Machine-learning estimates, not calculations

Calculations on P-6m2 WN(10-10) on Pbcn FeAl3Si2(001) with ML-estimated r²SCAN+rVV10 yield a separation work of 2 J m⁻².
With ML-estimated r²SCAN+rVV10, we obtain for P-6m2 MoP (10-10) grown on Cmcm CaPtO3 (011) (remark: this method failed a lab check: work of separation) a separation work of 2.37 J m⁻².